ML-r2SCAN+rVV10 predicts that BeGe2P2 (Pnna, No. 52) has an average electron effective mass of 0.37 m₀. ML-r2SCAN+U gives the (101) surface plane of Cs2NaRuF6 (cesium sodium ruthenium fluoride) (I4/mmm, No. 139) (from the bulk band edges) an IP of 3.69 eV. ML-r2SCAN+D3 predicts that non-crystalline As54Sb11Te35 (remark: a learned potential made the glass) has an energy of formation of 0.10 eV per atom. ML-r²SCAN gives an YNb electrode on a-ZrO2 (remark: a learned potential made the glass) a work per unit area to separate the interface without relaxation of 4.11 J m⁻². ML-r2SCAN+D3 gives non-crystalline Ge16Te26S58 (remark: a learned potential made the glass) an energy of formation of -0.11 eV per atom. ML-r²SCAN predicts that Li6NBr3 (P21/c, No. 14) has an average electron effective mass of 0.39 m₀. ML-r2SCAN with HSE06 band edges predicts that MoIr3 on GaAs(110) (remark: this method failed a lab check) has an n-type barrier height of 0.44 eV. ML-r²SCAN predicts that ScAlSn intermetallic (P63/mmc, No. 194) has a plasma energy ħω_p (r2SCAN) of 3.49 eV. an ML model of a dielectric-dependent hybrid+SOC gives β-(AlxGa1−x)2O3 (x = 0.375)/β-AlxIn1−xGaO3 (x = 0.75) (substrate: β-Al1.25In0.25Ga0.5O3(001)) (remark: this method failed a lab check) a valence band discontinuity ΔE_v (positive if higher in β-Al0.75Ga1.25O3) of -0.04 eV. ML-HSE06+SOC predicts that InSb/In0.5625Al0.0625Ga0.375As0.5Sb0.5 on GaSb(001) (remark: this method failed a lab check) has a conduction band discontinuity ΔE_c (positive if higher in In0.5625Al0.0625Ga0.375As0.5Sb0.5) of -0.34 eV. ML-r2SCAN+rVV10 predicts that BL TiOBr (remark: this method failed a lab check) has an ideal work of separation of 0.232 J m⁻². ML-r²SCAN gives Ag3CrF6 (silver chromium fluoride) (P1, No. 1) an effective mass (holes) of 8.8 m₀.